Estimated by a model fitted to DFT

According to estimated DFT-HSE06, chromium in an interstitial position paired with a beryllium-on-silicon substitution in 4H-SiC (No. 186) has an E_bind (EF at the CBM, energy released on pairing) of 1.31 eV.

At the estimated DFT-HSE06 level, Ni on Hf's site next to interstitial K in HfO2 (Pca21) shows an E_bind ((Ni_{Hf}-K_{i})^{4-} formed from Ni_{Hf}^{3-} + K_{i}^{1-}, energy released on pairing) of 0.89 eV.

According to ML-estimated DFT-HSE06, a chlorine-on-oxygen substitution paired with a beryllium-on-aluminum substitution in alpha-Al2O3 (No. 167) has an E_bind (neutral pair from neutral constituents, energy released on pairing) of 8.47 eV.

At the ML-predicted DFT-HSE06 level, a lutetium-on-zirconium substitution paired with an aluminum-on-zirconium substitution in baddeleyite (ZrO2) shows an E_bind ((Al_{Zr}-Lu_{Zr})^{0} formed from Al_{Zr}^{1+} + Lu_{Zr}^{1-}, energy released on pairing) of 1.39 eV.

According to estimated DFT-HSE06, a molybdenum-on-gallium substitution paired with a fluorine-on-nitrogen substitution in wurtzite GaN has an E_bind (neutral pair from neutral constituents, energy released on pairing) of 0.95 eV.

According to ML-predicted DFT-HSE06, hydrogen in an interstitial position paired with a gallium-on-aluminum substitution in wurtzite AlN (No. 186) has an E_bind ((Ga_{Al}-H_{i})^{1-} formed from Ga_{Al}^{0} + H_{i}^{1-}, energy released on pairing) of 0.06 eV.